Estimates, from a fitted model

# ML-estimated volume per atom [Å³ per atom]; ML-estimated thermal conductivity [W/(cm K)]; ML-estimated bulk modulus [gigapascals]; ML-estimated Debye temperature θ_D [kelvin]
Co2CuO2 is 10.58 0.08 147 360
BO2F6 is 13.32 0.019 7.4 213
La3Pr is 36.3 0.10 28.0 143
Cs4Zn2As2Se7 is 34.1 0.0064 16.1 140
Rb2HfW3S12 is 26.6 0.013 19.8 165
holmium thiophosphate (space group P2_1/c) is 22.7 0.018 45.4 268
ClIIn6Se6 is 28.5 0.0050 30.9 167
Na2Si4H10S4O7 is 13.74 0.015 18.9 321
FeSe2ClO5 is 15.65 0.028 32.2 266
VH7N4 is 8.59 0.034 24.5 420
Y2MgGe2 is 22.3 0.13 76 376
Cd3Cu9B4O18 is 11.03 0.030 103 374
Ag6PbO5 is 15.32 0.010 87 174
La0.37Ga0.63AlO3 is 11.89 0.031 135 528
In3Cr2P3S12 is 22.2 0.013 32.3 236
Bi2WC4N4F12 is 15.15 0.012 17.8 193
K8TiP5Pb is 30.4 0.010 22.8 219
Ta4S9 is 19.68 0.11 49.8 241
Cs2H2PtC4B4O is 15.47 0.030 36.3 268
AgMnF4 is 13.38 0.014 47.9 248
YGeAs is 21.4 0.09 83 321
CaNiF6 is 12.90 0.023 18.9 309
RbGdZnTe3 is 34.4 0.009 21.8 153
La2Ta2O9 is 13.60 0.022 145 396